These calculated values have been blurred a little, so none is exact.

Entry for H as an interstitial at the interface of Al0.5Ga0.5As on GaAs(001) (1.56×10¹⁴ per cm²): approximate HSE06 E$_{seg}$ (relative to bulk GaAs) = about -0.1 eV.
In the case of phosphorus occupying the nitrogen site at the boundary between the AlN layer and the underlying GaN(0001) (0.71·10¹⁴ at./cm²), the shift in band alignment of AlN with respect to GaN from approximate r²SCAN is about 0.0 eV.
What does approximate r²SCAN give for the rigid work of separation of a-HfSiO$_4$ covered by CoTi (remark: a learned potential made the glass)? about 2.0 J/m^2.
For a-HfO$_2$ covered by crystalline NbAlC$_2$, interfacial oxygen 2 nm⁻² (remark: a learned potential made the glass), we find the approximate r²SCAN rigid work of separation to be 3.61 J/m^2.
Modelling Ge on Al's site next to a vacancy of Al in wurtzite AlN (P63mc) (remark: v_Al can rearrange into a lower defect) with approximate HSE06, one finds that the complex binding energy for neutral pair from neutral constituents (energy released on pairing) is about 4.54 eV.
Approximate r²SCAN+rVV10 with HSE06 band edges band offset CBM(BiTeBr) − CBM(In$_2$Se$_3$-tet) for monolayer BiTeBr stacked on monolayer In2Se3-tet: -1.5 eV.
